Learned estimates of DFT results for possibly hypothetical materials (not first-principles results).

When amorphous As21Te79 is calculated with ML-r2SCAN with HSE06's shift (remark: a learned potential made the glass; this method failed a lab check), the predicted Tauc gap is 0.59 eV.

When Ti2PdSi2 (P4/mbm) is calculated with ML-DFT (r2SCAN), the unscreened plasma frequency is 2.21 eV.

When orthorhombic BaGeN₂ (Pna2₁, orthorhombic) (300 K) is calculated with ML-DFT (r2SCAN), the kL (no isotope scattering) is 3.8 W m-1 K-1.

We ran ML-DFT (r2SCAN) on (Li,Sc)Ox-inserted amorphous SiO₂/HfO₂ at a cation dose of 3.6×10¹⁴ cm⁻² (50% Li, 50% Sc) (remark: a learned potential made the glass; this method failed a lab check; the HfO2 is largely crystalline) and found that its threshold voltage shift is -0.590 V.

We ran ML-DFT (r2SCAN) on cubic rubidium iridium uranium oxide (RbIrU₂O₆) (Fm-3m, cubic) and found that its predicted band gap is 0.46 eV.

We ran an ML model of the study of a defect (r2SCAN+rVV10, against HSE06's band edges) on a hydrogen interstitial defect (Hᵢ) in orthorhombic lanthanum bismuth tin sulfide (LaBiSnS₅) (Pnnm, orthorhombic) (remark: further charges may be stable) and found that its defect formation energy at mid-gap under the most favorable growth conditions is 0.39 eV.

When a film of rhodium(001) on tantalum pentoxide (100) is calculated with ML-r2SCAN+rVV10 with HSE06 band edges, the barrier height ΦBn is 1.36 eV.

We ran ML-DFT (r2SCAN) on P in Ni at 500 K and found that its ΔG_seg at grain boundaries is -1.06 eV.

We ran ML-r2SCAN+rVV10 on amorphous Si₀.₈₈Ba₀.₁₂OxNy (N/(N+O) = 0.34) (remark: a learned potential made the glass) and found that its energy of formation ΔEf is -2.30 eV atom⁻¹.

We ran ML-DFT (r2SCAN) on amorphous SnO₂-In₂O₃-Al₂O₃ (21.6 mol% In₂O₃ and 13.5 mol% Al₂O₃, balance SnO₂) (remark: a learned potential made the glass) and found that its static k value is 14.1.

When Mo2Si (I4/mcm) is calculated with ML-r2SCAN, quasi-harmonic to first order, the r2SCAN-calculated average linear thermal expansivity at T = 300 K is 6.3 ppm/K.

When amorphous SiO₂/HfO₂ with a mixed-oxide dipole layer (50% Ge, 50% Tl) is calculated with ML-DFT (r2SCAN) (remark: a learned potential made the glass; this method failed a lab check; the HfO2 is largely crystalline), the threshold voltage shift is -0.807 V.

We ran ML-PBE0 on monoclinic sodium hafnium silver fluoride (NaHfAgF₆) (P2₁/c, monoclinic) (remark: without LO-TO splitting) and found that its highest Γ-point phonon frequency is 577 cm^-1.

When the S–Se exchange defect in cubic ordered ZnSe₀.₈₇₅S₀.₁₂₅ (F-43m, cubic) (charge: 0) is calculated with ML-DFT (r2SCAN), the energy cost of swapping two nearby atoms is -0.07 eV.

We ran ML-r2SCAN, averaged at 300 K, over all directions on rhombohedral mercury aluminum selenide (HgAl₂Se₂) (R-3m, rhombohedral) and found that its mean hole effective mass mh* is 0.51 m_0.

We ran ML-DFT (r2SCAN) on the YGe/O-terminated diamond(111) metal-semiconductor junction and found that its interface energy is -6.08 J m⁻².

When rhombohedral Ba₂LaSbO₆ (R3, rhombohedral) is calculated with ML-DFT (r2SCAN) (remark: without LO-TO splitting), the highest Γ-point phonon frequency is 705 cm^-1.

We ran ML-DFT (r2SCAN) on a (101)-oriented surface of monoclinic Tb₇GdBe₄ZnPt₇ (C2/c, monoclinic) and found that its surface energy σ is 1.30 J m⁻².

When amorphous Ta61Y31Si8 oxide is calculated with ML-r2SCAN with HSE06's shift (remark: a learned potential made the glass; this method failed a lab check), the predicted Tauc gap is 4.90 eV.

We ran an ML model of the study of a defect (r2SCAN+rVV10, against HSE06's band edges) on interstitial Mg in InAs (P63mc) (remark: further charges may be stable) and found that its defect formation energy at mid-gap under the most favorable growth conditions is 0.60 eV.

When a (100)-oriented surface of cubic cobalt aluminum silicide (Co₃Al₂Si₂) (F-43m, cubic) is calculated with ML-DFT (r2SCAN), the work function φ is 4.38 eV.

When orthorhombic lanthanum yttrium zirconium nitride (LaYZr₄N₆) (Cmcm, orthorhombic) is calculated with ML-r2SCAN, quasi-harmonic to first order, the r2SCAN-calculated average linear thermal expansivity at T = 300 K is 7.3 ppm/K.

When tetragonal GeGaTaO₆ (P4₂nm, tetragonal) is calculated with ML-DFT (r2SCAN), the CBM effective mass is 0.82 m_0.

When monoclinic manganese titanium sulfide (MnTiS₄) (P2/m, monoclinic) is calculated with ML-r2SCAN+rVV10 (remark: without LO-TO splitting), the highest Γ-point phonon frequency is 379 cm^-1.